Estimated by a model fitted to DFT

## orthorhombic Cu<sub>3</sub>Sn (001) grown on tetragonal SnO (001)
estimated r2SCAN+rVV10 results
remark: this method failed a lab check: work of separation
ideal work of separation (W<sub>sep</sub>): 0.4 J m-2

## λ-NdBO<sub>3</sub> (100) grown on trigonal AlPO<sub>4</sub> (0001)
estimated r2SCAN+rVV10 results
ideal work of separation (W<sub>sep</sub>): 2.2 J m-2

## rock-salt ThP (100) grown on β-Mo<sub>2</sub>N (100)
estimated r2SCAN+rVV10 results
ideal work of separation (W<sub>sep</sub>): 2.4 J m-2

## Cmc21 BaZnF4(010) on P42/nmc HfO2(100)
estimated r2SCAN+rVV10 results
ideal work of separation (W<sub>sep</sub>): 1 J m-2

## cubic Ge (100) grown on cubic YN (100)
estimated r2SCAN+rVV10 results
ideal work of separation (W<sub>sep</sub>): 1.2 J m-2

## trigonal Ti<sub>6</sub>O (0001) grown on cubic Xe (110)
estimated r2SCAN+rVV10 results
remark: this method failed a lab check: work of separation
ideal work of separation (W<sub>sep</sub>): 0.3 J m-2

## SrO-terminated SrTiO<sub>3</sub> (001)/Fe (110) interface
estimated r2SCAN+rVV10 results
remark: this method failed a lab check: a work of adhesion's change between two substrates
separation work: 1 J m-2

## tetragonal Ta<sub>2</sub>Se (001) grown on cubic HfC (100)
estimated r2SCAN+rVV10 results
ideal work of separation (W<sub>sep</sub>): 0.9 J m-2

## C49 ZrSi<sub>2</sub> (010) grown on fcc Pd (100)
estimated r2SCAN+rVV10 results
ideal work of separation (W<sub>sep</sub>): 5 J m-2

## P63mc CdS(10-10) on P63/mmc SrAgP(10-10)
estimated r2SCAN+rVV10 results
ideal work of separation (W<sub>sep</sub>): 0.6 J m-2

## bcc Li (100) grown on CsCl-type TbZn (110)
estimated r2SCAN+rVV10 results
ideal work of separation (W<sub>sep</sub>): 1.5 J m-2

## orthorhombic Ba<sub>2</sub>ZnAs<sub>2</sub> (010) grown on orthorhombic InOF (011)
estimated r2SCAN+rVV10 results
ideal work of separation (W<sub>sep</sub>): 1.5 J m-2

## P63/mmc Ti3SiC2(0001) on P63/m Ba4Ta2O9(0001)
estimated r2SCAN+rVV10 results
remark: this method failed a lab check: work of separation
ideal work of separation (W<sub>sep</sub>): 0.6 J m-2

## cubic NbC (100) grown on TiSi<sub>2</sub> (111) (Fddd)
estimated r2SCAN+rVV10 results
ideal work of separation (W<sub>sep</sub>): 1.5 J m-2

## cubic ScF<sub>3</sub> (110) grown on tetragonal Sr<sub>2</sub>ZnN<sub>2</sub> (001)
estimated r2SCAN+rVV10 results
ideal work of separation (W<sub>sep</sub>): 0.5 J m-2

## hexagonal Pd<sub>2</sub>Si (0001) grown on tetragonal MoSi<sub>2</sub> (001)
estimated r2SCAN+rVV10 results
ideal work of separation (W<sub>sep</sub>): 3.3 J m-2

## β-WP<sub>2</sub> (010) grown on orthorhombic CoB (001)
estimated r2SCAN+rVV10 results
ideal work of separation (W<sub>sep</sub>): 3.9 J m-2

## tetragonal AlInAs<sub>2</sub> (001) [zincblende (100)] grown on tetragonal AgGaS<sub>2</sub> (101)
estimated r2SCAN+rVV10 results
ideal work of separation (W<sub>sep</sub>): 0.8 J m-2

## rhombohedral Bi (0001) grown on orthorhombic PdS<sub>2</sub> (001)
estimated r2SCAN+rVV10 results
remark: this method failed a lab check: work of separation
ideal work of separation (W<sub>sep</sub>): 0.4 J m-2

## rhombohedral NaHoS<sub>2</sub> (10-14) grown on trigonal CaCd<sub>2</sub>Sb<sub>2</sub> (0001)
estimated r2SCAN+rVV10 results
ideal work of separation (W<sub>sep</sub>): 0.6 J m-2

## P63/mmc TaS2(0001) on Aem2 Bi2TeO5(100)
estimated r2SCAN+rVV10 results
remark: this method failed a lab check: work of separation
ideal work of separation (W<sub>sep</sub>): 0.4 J m-2

## trigonal Ta<sub>2</sub>C (0001) grown on tetragonal Mn<sub>2</sub>Au (110)
estimated r2SCAN+rVV10 results
ideal work of separation (W<sub>sep</sub>): 4 J m-2

## tetragonal MoO<sub>2</sub> (100) grown on trigonal SrMg<sub>2</sub>Bi<sub>2</sub> (10-11)
estimated r2SCAN+rVV10 results
remark: this method failed a lab check: work of separation
ideal work of separation (W<sub>sep</sub>): 1.1 J m-2

## fcc Cu (100) grown on rhombohedral InF<sub>3</sub> (01-12)
estimated r2SCAN+rVV10 results
remark: this method failed a lab check: work of separation
ideal work of separation (W<sub>sep</sub>): 1 J m-2

## I-4 Ni3P(110) on Pm-3m LaZn(110)
estimated r2SCAN+rVV10 results
ideal work of separation (W<sub>sep</sub>): 2.7 J m-2

## hexagonal Ti (10-11) grown on cubic Si (111)
estimated r2SCAN+rVV10 results
remark: this method failed a lab check: work of separation
ideal work of separation (W<sub>sep</sub>): 3.8 J m-2

## hexagonal BN (0001) grown on orthorhombic RuSb<sub>2</sub> (010)
estimated r2SCAN+rVV10 results
ideal work of separation (W<sub>sep</sub>): 0.3 J m-2

## zircon-type NbBO<sub>4</sub> (100) grown on hexagonal GaN (10-10)
estimated r2SCAN+rVV10 results
ideal work of separation (W<sub>sep</sub>): 0.9 J m-2

## bcc Nb (100) grown on orthorhombic PdSe<sub>2</sub> (001)
estimated r2SCAN+rVV10 results
remark: this method failed a lab check: work of separation
ideal work of separation (W<sub>sep</sub>): 3.5 J m-2

## polar orthorhombic hafnia-type HfO<sub>2</sub> (100)/Sr (001) interface
estimated r2SCAN+rVV10 results
remark: this method failed a lab check: a work of adhesion's change between two substrates
separation work: 1.4 J m-2

## cubic YPt<sub>3</sub> (100) grown on tetragonal NbP (001)
estimated r2SCAN+rVV10 results
ideal work of separation (W<sub>sep</sub>): 4.8 J m-2

## hexagonal Hf (0001) grown on palmierite-type Sr<sub>3</sub>V<sub>2</sub>O<sub>8</sub> (01-12)
estimated r2SCAN+rVV10 results
remark: this method failed a lab check: work of separation
ideal work of separation (W<sub>sep</sub>): 1.8 J m-2